Estimates, from a fitted model

Table. ML-estimated zero-frequency dielectric constant.
Ba3NiS9Ta2 is 27
Ca2CuO7Si2 is 9
EuInO3 is 17
HgSc2S4 is 17
CeMg2O6Ta is 20
Ba2CaGe2O7 is 10
Tm2Ta2Ge2ZnO13 is 17
MoAgSeBiO8 is 20